Estimated by a model fitted to DFT

## α-gallium nitride, sulfur–potassium defect pair ($\mathrm{S_{N}}$–$\mathrm{K_{i}}$)
surrogate hybrid DFT (HSE06) results
binding energy (($\mathrm{S_{N}}$-$\mathrm{K_{i}}$)$^{2+}$ from $\mathrm{S_{N}}^{1+}$ + $\mathrm{K_{i}}^{1+}$, isolated defects minus complex): -0.45 eV

## HfO2 in Pca21, B on Hf's site next to interstitial C
estimated hybrid DFT (HSE06) results
binding energy (($\mathrm{B_{Hf}}$-$\mathrm{C_{i}}$)$^{4+}$ from $\mathrm{B_{Hf}}^{0}$ + $\mathrm{C_{i}}^{4+}$, isolated defects minus complex): 2.41 eV